In place of calculations or measurements, all entries below give a machine-learned model's estimate of what the named method would yield. Some random noise has been added.

In the case of a single B interstitial at the boundary between Si (110) and a film of VGe2 (remark: an idealized interface), the segregation energy (final minus initial energy as the dopant leaves the semiconductor interior for the best interface site) from estimated DFT (r2SCAN) is about -3.4 eV.
In the case of the In-on-Si substitution at the junction of a-Mg0.8Al0.2O1.1 and Si (001) (remark: an idealized interface; a learned potential made the glass), the segregation energy (best interface site versus semiconductor bulk, negative values favour pile-up) from estimated DFT (r2SCAN) is -0.17 eV.
The best-site segregation energy (interface minus semiconductor interior) that estimated DFT (r2SCAN) assigns to substitutional P on the Si site at the interface that Si (001) forms with a-Tb2O3 (remark: an idealized interface; a learned potential made the glass) is -0.4 eV.
Property: segregation energy (final minus initial energy as the dopant leaves the semiconductor interior for the best interface site); system: Be at a site normally held by Ge at the PtGe2 (CaCl2 type)/Ge (111) interface (remark: an idealized interface); estimated DFT (r2SCAN) value: -1.1 eV.
Estimated DFT (r2SCAN) puts the segregation energy (dopant energy at the best interface site minus that inside the semiconductor) for the Cu/SiGe (110) interface with one Co atom in an interstitial position (remark: an idealized interface) at about -1.42 eV.
Within the estimated DFT (r2SCAN) approximation, the segregation energy per dopant atom for interstitial Ta at the Ge (001) face beneath a layer of ZrSi2 (remark: an idealized interface) takes the value -3.3 eV.
For a single vanadium interstitial at the plane of contact between Ti3Ga and Si (111) (remark: an idealized interface), the estimated DFT (r2SCAN) interface segregation energy (referenced to the dopant inside the semiconductor, negative if the best interface site attracts it) is -2.94 eV.
Our estimated DFT (r2SCAN) estimate of the segregation energy per atom (most stable interface position minus a position inside the semiconductor) for the Bi_Si substitutional defect at an interface site in the Sb (arsenic type)/Si (111) stack (remark: an idealized interface) is -1.2 eV.
With exchange and correlation described by estimated DFT (r2SCAN), the dopant segregation energy (best interface site relative to the semiconductor interior, negative if the interface is preferred) for Te on a host lattice site at the interface of Si (110) with an overlayer of ZrVSi (remark: an idealized interface) is -2.51 eV.
Evaluating the segregation energy for VNi3 on Ge (110) with a substitutional Ga atom at the interface (remark: an idealized interface) with estimated DFT (r2SCAN) gives -0.17 eV.
In this work, the segregation energy per dopant atom for Ge on a host lattice site at an interface site in the a-HfTiO4/Si (001) stack (remark: an idealized interface; a learned potential made the glass) at the estimated DFT (r2SCAN) level is about 0.12 eV.
The estimated DFT (r2SCAN) functional places the segregation energy (dopant energy at the best interface site minus that inside the semiconductor) for Sc at an interstitial site at the Er5Si3/Si (001) interface (remark: an idealized interface) at -2.0 eV.
